Estimates, from a fitted model

As for VGeSbO6 (P42nm), its ML-estimated band gap is 1.29 electron-volts. As for Ba0.42Ni4Sb7.39Sn4.61 (Im-3), its ML-estimated rigidity is 41.6 GPa. As for NaH4BrO2 (P21/c), its ML-estimated band gap is 5.46 electron-volts. As for EuTi0.7Nb0.3O3, its ML-estimated elastic constant C44 is 111 gigapascals.